Surrogate-model predictions

Formula, Theory, Work of separation [J/m²]
TiN(100)/CrSb(10-10) junction, estimated r²SCAN+rVV10, 0.66